A fitted model's guesses for real and hypothetical materials (not calculations).

LiSnSbS4 (space group Imma) was studied in ML-r2SCAN shifted to the HSE06 gap, where its static refractive index n(0) equals 2.86.
Within ML-r2SCAN+U+rVV10 shifted to the HSE06 gap, TiO(SO3) (space group P212121) is found to have a static refractive index n(0) of 1.99.
Within ML-r2SCAN+rVV10 shifted to the HSE06 gap, (C4H6O4)(CH4Cl2Mo)2 (space group Cc) is found to have a static refractive index n(0) of 1.80.
CsBiW2O8 (space group C2/c) was studied in ML-r2SCAN shifted to the HSE06 gap with spin–orbit coupling, where its static refractive index n(0) equals 2.19.
Within ML-r2SCAN+rVV10 shifted to the HSE06 gap, Cs2Na4Zn2O5 (space group P42/mnm) is found to have a static refractive index n(0) of 1.80.
Within ML-r2SCAN shifted to the HSE06 gap with spin–orbit coupling, BiIBrF (space group R3m) is found to have a static refractive index n(0) of 2.43.
Within ML-r2SCAN shifted to the HSE06 gap, Na2LaNpO6 (space group P21/c) is found to have a static refractive index n(0) of 2.01.
Within ML-r2SCAN shifted to the HSE06 gap with spin–orbit coupling, Li8N2O (space group I41md) is found to have a static refractive index n(0) of 2.05.